Learned estimates of DFT results for known or invented materials.

Calculations on the (010) surface of Y4Mg2Ti6AlS15 in P-1 with ML-DFT-r2SCAN yield a work function of 3.6 eV.
With ML-DFT-r2SCAN, we obtain for Ir3MgSi7 in No. 167 a plasma frequency of 2.7 eV.
With ML-DFT-r2SCAN, we obtain for PdBaO in No. 12 a plasma frequency of 0.9 eV.
With ML-r2SCAN+rVV10, we obtain for a-(Nb2O5)0.342(SiO2)0.389(GeO2)0.268 (remark: a learned potential made the glass) a formation energy of -2.7 eV/atom.
Calculations on 1L BiOI contacted by NbSe2 with ML-r2SCAN+rVV10 yield a unrelaxed work of separation of 0.2 J/m².
Calculations on the (100) surface of ScAsO4 in Cmmm with ML-DFT-r2SCAN yield an ionization energy of 7.6 eV.
Calculations on Os2Cr3C4 in No. 194 with ML-DFT-r2SCAN yield a shear modulus of 237 GPa.
With ML-DFT-r2SCAN, we obtain for ScMgCuSe3 in No. 11 a static dielectric constant of 19.
With ML-r2SCAN+rVV10 with HSE06 band edges, we obtain for PrN(100) [Fm-3m] on LiBr(100) [Fm-3m] (remark: 4f levels left out) a valence offset (film less substrate) of 2.7 eV.
Calculations on Ni66Ti13Ir11Ta10 metallic glass (at.%) with ML-DFT-r2SCAN (remark: a learned potential made the glass) yield a density of 11.2 g/cm³.
Calculations on ordered Al0.5Ga0.5Te in No. 160 (temperature: 300) with ML-r2SCAN+rVV10 yield a mean lattice thermal conductivity with one isotope of each element at 300 K by the Boltzmann equation in r2SCAN of 14 W/(m K).
With ML-DFT-HSE06, we obtain for TiCr2AlN4 in No. 166 an estimated band gap of 0.0 eV.